Rough figures, taken from calculations and perturbed at random.

The ΔEv (GeSe relative to AlInP2) obtained with approximate r²SCAN+rVV10 with HSE06 band edges for Pnma GeSe(001) on P-4m2 AlInP2(001) [zincblende (100)] is 0.63 eV.
Method: approximate r²SCAN; property: energy on the Ga site in the first atomic layer of Al0.5Ga0.5As relative to the main interface site; structure: Mn incorporated on Al or Ga sites at the Al0.5Ga0.5As/GaAs(001) heterojunction interface (1.56×10¹⁴ per cm²); value: 0.06 eV.
For reference, the approximate r²SCAN segregation free energy at grain boundaries (ΔF_seg) for the Ba impurity in Pd at T = 850 K is about -1.3 eV.
The predicted (0/-1) level relative to the valence band maximum for a complex of an interstitial O atom and a lattice vacancy in diamond-cubic Ge, using approximate r²SCAN, is about 1.00 eV.
System: cubic GeTe(100) on top of CaO2(001); functional: approximate r²SCAN+rVV10 with HSE06 band edges; ΔEc (GeTe relative to CaO2): about -2.40 eV.
The approximate HSE pair binding energy (positive if bound) for neutral defects for a complex of an interstitial H atom and a Be-on-Ga substitution in cubic GaSb is 1.30 eV.
The approximate HSE data give the (0/-1) level relative to the valence band maximum for a complex of a B-on-Mg substitution and a B-on-Mg substitution in periclase (MgO) as 6.44 eV.
The value we adopt for the approximate HSE metastable (+1/0) level's depth below the conduction band minimum of a complex of antisite P on the In sublattice and antisite P on the In sublattice in cubic InP (F-43m) is about 0.3 eV.
The approximate HSE data give the E_rel (Si site, Si0.75Ge0.25 interior, main interface site = 0) for the Si/Si0.75Ge0.25(001) heterostructure with Be replacing an interfacial Ge or Si atom (1.66×10¹⁴ per cm²) (remark: the alloy is an ordered stand-in) as -0.04 eV.
Within approximate r²SCAN+rVV10 with HSE06 band edges, the ΔEv (SnS2 relative to HfSe3) for HfSe3 on SnS2 (remark: this method failed a lab check: barrier for holes) comes to about -1.99 eV.
Property: pair binding energy (positive if bound) for EF = Ev + Eg/2; system: a complex of a Si vacancy defect and a Zr-on-Si substitution in alpha-quartz SiO2 (remark: Zr_Si–v_Si can rearrange into a lower defect); approximate HSE value: about 3.87 eV.
The interface segregation energy with respect to a bulk-like site in Si0.75Ge0.25 for the Si0.75Ge0.25/Si(001) heterojunction with Se on an interfacial Ge or Si site (1.69×10¹⁴ per cm²) (remark: the alloy is an ordered stand-in), according to approximate HSE, is about 0.0 eV.
In the case of a complex of a Sr-on-Hf substitution and a Ba-on-Hf substitution in monoclinic HfO2, the pair binding energy (positive if bound) for (Ba_{Hf}-Sr_{Hf})′′′′ formed from Ba_{Hf}′′ + Sr_{Hf}′′ from approximate PBE0 is about 0.07 eV.
Turning to the Si/Si0.75Ge0.25(001) heterostructure with C replacing an interfacial Ge or Si atom (0.41×10¹⁴ per cm²) (remark: the alloy is an ordered stand-in), the approximate r²SCAN dopant segregation energy (interface minus Si bulk) amounts to -0.10 eV.
